Learned estimates of DFT results for real and hypothetical materials.

Q: What does ML-r²SCAN with hybrid band edges give for SiGe with an amorphous niobium pentoxide overlayer (remark: a learned potential made the glass; this method failed a lab check)?
A: The CBO (Nb₂O₅ relative to SiGe) is 0.41 eV.